Compound  Functional  Remark  Metal gate effective work function [eV]
crystalline YTaN₂/HfO₂  ML-r²SCAN  a learned potential made the glass; this method failed a lab check  3.60
crystalline NbZrN₂/ZrO₂, with 2 O/nm² at the interface  ML-r²SCAN  a learned potential made the glass; this method failed a lab check  3.95